Crystal & Symmetry & System & Method & Remark & Result \\
\hline
MgZnBeS3 & P21/c & (10-2) surface & ML-r2SCAN+rVV10 & - & ionization potential 6.57 eV \\
MgS2 & Pnnm & vacant sulfur site & ML-r2SCAN with HSE06 band edges & further charges may be stable & (0/+1) donor level above the valence band 0.25 eV \\
InxGa1−xAs (x = 0.5625)/AlAs1−xSbx (x = 0.5625), coherently strained to (001)-oriented GaSb & - & - & ML-HSE06 + SOC & this method failed a lab check & CBO (AlAs0.4375Sb0.5625 − In0.5625Ga0.4375As) 1.03 eV \\
C2/m CuAl(11-2) on Pnma Sr2Si(100) & - & - & ML-r2SCAN+rVV10 with HSE06 band edges & this method failed a lab check & n-type Schottky barrier 0.28 eV \\
SrBi2S2Se2 & Cccm & calculated at 300 K & ML-r2SCAN+rVV10 & - & κ_lat without phonon-isotope scattering 1.27 W/mK \\
Ca3CoAuO6 & C2/c & - & ML-r2SCAN+U & - & compression modulus 115 GPa \\
1L-α-In2Se3 (tetrahedral In down) contacted by Pd(100) & - & - & ML-r2SCAN+rVV10 with HSE06 band edges & this method failed a lab check & n-type Schottky barrier 0.42 eV \\
ZnPtO3 & Pnma & - & ML-HSE06 & - & predicted bandgap 2.67 eV \\